Estimates for ideal, clean interfaces

Compound & Functional & Remark & Work per unit area to separate the interface into two free surfaces [J/m2] \\
\hline
orthorhombic Pd$_2$B (010)/tetragonal Mo$_5$Si$_3$ (100) interface & surrogate r²SCAN+rVV10 & - & 3.66 \\
Fm-3m ZrB12(100) on Pnma Ni2Ge(001) & surrogate r²SCAN+rVV10 & - & 4.15 \\
fcc Cu (100)/antifluorite K$_2$S (111) interface & surrogate r²SCAN+rVV10 & this method failed a lab check: work of separation & 0.4 \\
R-3m BaSiF6(11-20) on R-3m BaGeF6(11-20) & surrogate r²SCAN+rVV10 & - & 0.79 \\
monoclinic TaSb$_2$ (10$\bar{1}$)/orthorhombic Ni$_2$Si (001) interface & surrogate r²SCAN+rVV10 & - & 2.47 \\
orthorhombic InS (101)/tetragonal BaTe$_2$ (101) interface & surrogate r²SCAN+rVV10 & - & 0.61 \\
hexagonal Re (0001)/cubic NbC (100) interface & surrogate r²SCAN+rVV10 & - & 3.68 \\
fcc Cu (100)/orthorhombic MoP$_2$ (010) interface & surrogate r²SCAN+rVV10 & - & 2.27 \\
C2/c SrGa4O7(100) on R-3c Ga2O3(01-12) & surrogate r²SCAN+rVV10 & - & 1.88 \\
hexagonal Tc (10$\bar{1}$1)/face-centered cubic Ac (100) interface & surrogate r²SCAN+rVV10 & - & 3.01 \\
monoclinic SrBiO$_3$ (010)/cubic CdS (110) interface & surrogate r²SCAN+rVV10 & - & 1.12 \\
rhombohedral Ti$_2$O$_3$ (11$\bar{2}$0)/body-centered cubic Na (110) interface & surrogate r²SCAN+rVV10 & - & 0.73 \\